Estimates for ideal, clean interfaces

We ran ML-predicted r2SCAN+rVV10 on the calcium stannate (001) [Pnma]/silicon nitride (10-10) [P6_3/m] interface and found that its work of separation is 2.33 J/m².

We ran ML-predicted r2SCAN+rVV10 on the zirconium tritelluride (001) [P2_1/m]/CaNb2O4 (100) [Pbcm] interface (remark: this method failed a lab check: work of separation) and found that its work of separation is 1.16 J/m².

We ran ML-predicted r2SCAN+rVV10 on the titanium hydride (101) [I4/mmm]/SnSb2Te4 (0001) [R-3m] interface (remark: this method failed a lab check: work of separation) and found that its work of separation is 0.64 J/m².

We ran ML-predicted r2SCAN+rVV10 on I4/mcm CoSn2(101) on P42/mnm RuO2(110) and found that its work of separation is 1.65 J/m².

We ran ML-predicted r2SCAN+rVV10 on the silica (100) [I-42d]/potassium hexachlorostannate (110) [Fm-3m] interface and found that its work of separation is 1.23 J/m².

When a beryllium (0001) coating on magnesium fluoride (100) (rutile structure) is calculated with ML-predicted r2SCAN+rVV10 (remark: this method failed a lab check: a work of adhesion's change between two substrates), the work of separation is 0.26 J/m².

When the Ti2AlN (0001) [P6_3/mmc]/copper (110) [Fm-3m] interface is calculated with ML-predicted r2SCAN+rVV10, the work of separation is 4.3 J/m².

We ran ML-predicted r2SCAN+rVV10 on the hafnium (10-11) [P6_3/mmc]/Nb3B2 (100) [P4/mbm] interface and found that its work of separation is 4.5 J/m².

When the ditungsten carbide (010) [Pbcn]/CaTi2O4 (010) [Cmcm] interface is calculated with ML-predicted r2SCAN+rVV10, the work of separation is 3.3 J/m².

When the LaCu2 (10-11) [P6/mmm]/indium oxyfluoride (100) [Fddd] interface is calculated with ML-predicted r2SCAN+rVV10 (remark: this method failed a lab check: work of separation), the work of separation is 2.91 J/m².

We ran ML-predicted r2SCAN+rVV10 on the neodymium disulfide (010) [P2_1/c]/yttrium fluorosulfide (10-10) [P6_3/mmc] interface and found that its work of separation is 0.73 J/m².

We ran ML-predicted r2SCAN+rVV10 on CuAu(101) on Ta-ended TaN(10−11) (tungsten carbide structure) (remark: this method has passed no lab check, and failed one on pairs that react) and found that its work of separation is 3.51 J/m².